Estimated by a model fitted to DFT

Q: What does estimated r2SCAN+rVV10 give for Pm-3m CsHgF3(100) on P42/mnm GeO2(100)?
A: The separation work is 0.56 J/m^2.

Task: estimate the estimated r2SCAN+rVV10 result for ThTe(110) (Pm-3m) on top of GaAs(110) (F-43m) (remark: this method failed a lab check: work of separation).
Answer: separation work 1.55 J/m^2